A fitted model's guesses for known or invented materials (not calculations)

Zn4In3 in No. 176 by ML-r2SCAN -> plasma frequency 7.45 eV
Pt3Cd2ZnAlLa in No. 63 by ML-r2SCAN -> plasma frequency 4.51 eV
PtRh6Co in No. 12 by ML-r2SCAN -> plasma frequency 4.48 eV
SrNbIn4 in Cmcm by ML-r2SCAN -> plasma frequency 3.08 eV